Read every value below as a machine-learned estimate of what the stated method would give, not as a calculation or measurement. Some random noise has been added.

If you need the defect-pair binding energy for a single Cu interstitial as a nearest neighbour of Al occupying one Si site in SiGe, ordered as zinc blende (the real alloy is random) (remark: all defects neutral), ML-predicted HSE06 gives 1.1 eV.
The defect-defect binding energy obtained with ML-predicted HSE06 for interstitial F taken up by a vacant Si site in SiGe, ordered as zinc blende (the real alloy is random) (remark: all defects neutral) is about 2.2 eV.
In the case of Au(001) in contact with MnP-type IrSi(011) across an interface containing C at a dose of 3.4e14 cm^-2 (remark: this method has passed no lab check, and failed one on pairs that react), the relaxed work of separation from ML-predicted r2SCAN+rVV10 is about 2.1 J/m².
For one C atom in place of a host Si atom located at the Si(111)/Ta2Co boundary (remark: an idealized interface), we find the ML-predicted r2SCAN bulk-to-interface segregation energy to be about -0.39 eV.
As for the Ni(111)/HfSiO4(100) (zircon structure) interface after the addition of 3/4 ML of O (remark: not checked against measurements), the separation energy per unit area (after relaxation, impurity kept on the side that minimizes the energy) with ML-predicted r2SCAN comes out at about 0.2 J/m2.
System: a single Ag interstitial bound to a complex of one vacancy and one Ga on adjoining lattice sites in germanium; functional: ML-predicted HSE06; interstitial trapping energy (energy before capture minus energy after, neutral charge states throughout): about 3.90 eV.
In this work, the relaxed work of separation (cost per unit area of detaching the film, with the impurity on the more favourable face) for rhombohedral trifluoride-type AlF3(01-12) coated with Au(001), with an amount of C equivalent to 0.94 ML at the boundary (remark: not checked against measurements) at the ML-predicted r2SCAN level is 0.2 J/m².
Here the relaxed work of adhesion for B-ended aluminium diboride-type TaB2(0001) coated with Cu(111), with 6.7e14 P atoms per square centimetre at the boundary (remark: not checked against measurements) is given by ML-predicted r2SCAN as 1.1 J/m².
In the ML-predicted r2SCAN+rVV10 description of the NiAl(110)/Ti5Si3(10-10) (Mn5Si3 structure) junction incorporating N at 6.6 atoms per nm² (remark: this method has passed no lab check, and failed one on pairs that react), the separation energy per unit area (after relaxation, impurity kept on the side that minimizes the energy) is 2.9 J/m2.
Next is the 1NN complex of Zr at an interstitial site with Ag at a site normally held by Si in 3C-SiC, where ML-predicted HSE06 puts the defect binding energy (pair and separate parts all uncharged, positive means bound) at about 4.7 eV.
The relaxed work of separation (cost per unit area of detaching the film, with the impurity on the more favourable face) obtained with ML-predicted r2SCAN for the Ru(0001)/rutile-type TiO2(110) interface with 1.2e15 N atoms per square centimetre (remark: not checked against measurements) is 0.1 J/m².
Going by ML-predicted HSE06, the defect-pair binding energy for an interstitial vanadium atom immediately neighbouring the Mn_Ce substitutional defect in CeO2 (Fm-3m) (remark: all defects neutral) should be 4.7 eV.
The table lists the ML-predicted r2SCAN interface segregation energy (referenced to the dopant inside the semiconductor, negative if the best interface site attracts it) for one Zr atom in an interstitial position at the boundary between SiGe(001) and a film of LaSe (relaxed from COD 1539378) (remark: an idealized interface) as -1.62 eV.
Checked the ML-predicted HSE06 pair binding energy (neutral charge states, negative if unbound) for one Ti atom in an interstitial position immediately neighbouring an interstitial Al atom in Si and got about 1.1 eV.
We consider the nearest-neighbour configuration of an interstitial Al atom and interstitial B in Ge (Fd-3m), for which the ML-predicted HSE06 pairing energy (isolated neutral defects minus neutral pair, positive if bound) is 2.11 eV.
What does ML-predicted r2SCAN give for the energy of segregation (dopant at the optimal interface site minus dopant in the semiconductor) of substitutional As on the Si site at an interface site in the TiN/Si(111) stack (remark: an idealized interface)? -0.8 eV.
